Surrogate-model predictions

{"compound": "F-43m boron phosphide (110) on P-6m2 gallium selenide (0001)", "method": "ML-estimated r2SCAN+rVV10", "work of separation per unit area [J/m2]": 0.3}